Estimates from a network trained on simulations for materials that may not exist

[ML-DFT (r2SCAN)] CaB2Te3O13 in P2_1/m, #11: predicted bandgap volume deformation potential αV = -5.16 eV
[ML-r²SCAN+rVV10] RbZn3Se2 in P-3m1: predicted bandgap volume deformation potential αV = -0.64 eV
[ML-r²SCAN+U] Ag3In2V3O12 (silver indium vanadium oxide) in Ia-3d, #230: predicted bandgap volume deformation potential αV = 1.52 eV
[ML-DFT (r2SCAN)] HfMg3Al3GaSi3Se15 in P-1: predicted bandgap volume deformation potential αV = 1.42 eV